1. CeNaO2Cl2 [P2_1], 300 K: ML-DFT-r2SCAN lattice thermal conductivity κl in the absence of isotopic disorder 1.0 W/m-K
2. SnMnO4 [P2_1/c], 300 K: ML-r2SCAN+U lattice thermal conductivity κl in the absence of isotopic disorder 24 W/m-K
3. MnSi4As6O24 [R-3], 300 K: ML-r2SCAN+U lattice thermal conductivity κl in the absence of isotopic disorder 2.1 W/m-K
4. FeSn2(AcO3)2 [C2/m], at 300 K: ML-r2SCAN+U+rVV10 lattice thermal conductivity κl in the absence of isotopic disorder 2.6 W/m-K
5. Sr4Mg3O7 [Immm], 300 K: ML-DFT-r2SCAN lattice thermal conductivity κl in the absence of isotopic disorder 5 W/m-K
6. Mn4W5O17 [P-1]: ML-DFT-r2SCAN isotopically pure average lattice thermal conductivity at 300 K (r2SCAN, BTE) 4 W/m-K
7. Na2AgAuS2 [R-3m], at 300 K: ML-r2SCAN+rVV10 lattice thermal conductivity κl in the absence of isotopic disorder 1.6 W/m-K
8. GdAlF6 [Fm-3m]: ML-DFT-r2SCAN isotopically pure average lattice thermal conductivity at 300 K (r2SCAN, BTE) 4 W/m-K
9. DySbO4 [P4/mmm]: ML-DFT-r2SCAN isotopically pure average lattice thermal conductivity at 300 K (r2SCAN, BTE) 14 W/m-K
10. HgMg2MoNa7TeO12 [P-1]: ML-DFT-r2SCAN isotopically pure average lattice thermal conductivity at 300 K (r2SCAN, BTE) 2.5 W/m-K
11. Co2Sr3O4Cl2 [I4/mmm], 300 K: ML-r2SCAN+U lattice thermal conductivity κl in the absence of isotopic disorder 4 W/m-K
12. La2GeS2O3 [P2_1/m], 300 K: ML-DFT-r2SCAN lattice thermal conductivity κl in the absence of isotopic disorder 2.8 W/m-K
13. Mo(SeO3)2 [P21/c], at 300 K: ML-r2SCAN+U lattice thermal conductivity κl in the absence of isotopic disorder 2.8 W/m-K
14. Ba2SiO3F2 [Pbcn], 300 K: ML-DFT-r2SCAN lattice thermal conductivity κl in the absence of isotopic disorder 1.4 W/m-K
15. AlGa4Se4S3 [P-3m1]: ML-r2SCAN+rVV10 isotopically pure average lattice thermal conductivity at 300 K (r2SCAN, BTE) 10 W/m-K
16. ZnSb2O4 [P42/mbc], at 300 K: ML-DFT-r2SCAN lattice thermal conductivity κl in the absence of isotopic disorder 2.0 W/m-K
17. Nd2SrO4 [Pnma], 300 K: ML-DFT-r2SCAN lattice thermal conductivity κl in the absence of isotopic disorder 2.2 W/m-K
18. ordered Cd0.5Zn0.5SiAs2 [I-4], 300 K: ML-DFT-r2SCAN lattice thermal conductivity κl in the absence of isotopic disorder 11 W/m-K
19. Sc3Gd5S12 [I2_12_12_1], 300 K: ML-DFT-r2SCAN lattice thermal conductivity κl in the absence of isotopic disorder 2.9 W/m-K
20. Cr2NiSiO6 [P-31m], 300 K: ML-r2SCAN+U lattice thermal conductivity κl in the absence of isotopic disorder 24 W/m-K
21. LaBaS3 [Pnma]: ML-DFT-r2SCAN isotopically pure average lattice thermal conductivity at 300 K (r2SCAN, BTE) 1.1 W/m-K
22. Ca4TeS3 [C2]: ML-r2SCAN+D4 isotopically pure average lattice thermal conductivity at 300 K (r2SCAN, BTE) 4 W/m-K
23. Sn2Ag4Zn2HfS10 [C2/c], 300 K: ML-DFT-r2SCAN lattice thermal conductivity κl in the absence of isotopic disorder 0.8 W/m-K
24. Po3As2W18Se19S18 [C2/m], 300 K: ML-DFT-r2SCAN lattice thermal conductivity κl in the absence of isotopic disorder 25 W/m-K